Approximate values from a learned model for possibly hypothetical materials (not first-principles results)

Task: estimate the ML-r²SCAN result for rhombohedral Ga7Al7BiAs13 (R3).
Answer: electronic permittivity 10.3

Task: estimate the ML-r²SCAN+U result for rhombohedral CaSc2NiP2O8 (R3m).
Answer: bulk modulus 122 GPa